Neural-network predictions for known or invented materials (not simulated directly).

With ML-r2SCAN+rVV10, we obtain for Re(0001) on CaWO4(112) (scheelite structure) (remark: this method failed a lab check) a work of separation (WoS) of 1.00 J/m^2.
With ML-r2SCAN+rVV10, we obtain for Pb(111) on top of NaTaO3(120) (remark: this method failed a lab check) a work of separation (WoS) of 0.28 J/m^2.
With ML-r2SCAN+rVV10, we obtain for Ir(111) on top of VB(111) (remark: this method failed a lab check) a work of separation (WoS) of 5.33 J/m^2.
With ML-r2SCAN+rVV10, we obtain for Ga(010) on C(111) (diamond structure) (remark: this method failed a lab check) a work of separation (WoS) of 0.82 J/m^2.
With ML-r2SCAN+rVV10, we obtain for Mg(0001) on top of Hf-terminated SrHfO3(010) (remark: this method failed a lab check) a work of separation (WoS) of 0.88 J/m^2.
With ML-r2SCAN+rVV10, we obtain for Au(111) on top of SrHfO3(001) (remark: this method failed a lab check) a work of separation (WoS) of 0.90 J/m^2.
With ML-r2SCAN+rVV10, we obtain for Mg(0001) on top of LiNbO3(11−20) (remark: this method failed a lab check) a work of separation (WoS) of 1.07 J/m^2.
With ML-r2SCAN+rVV10, we obtain for Bi(0001) on top of Sn-terminated Ti2SnC(0001) (remark: this method failed a lab check) a work of separation (WoS) of 0.68 J/m^2.
Calculations on Al3Sc(111) on top of Pd-terminated PdCoO2(0001) with ML-r2SCAN+rVV10 (remark: this method failed a lab check) yield a work of separation (WoS) of 5.26 J/m^2.
With ML-r2SCAN+rVV10, we obtain for Ru(0001) on top of CoSi2(111) (remark: this method failed a lab check) a work of separation (WoS) of 4.46 J/m^2.
Calculations on Cd(0001) on top of MgF2(100) with ML-r2SCAN+rVV10 (remark: this method failed a lab check) yield a work of separation (WoS) of 0.25 J/m^2.
With ML-r2SCAN+rVV10, we obtain for TiN(001) on top of YAlO3(100) (remark: this method failed a lab check) a work of separation (WoS) of 1.34 J/m^2.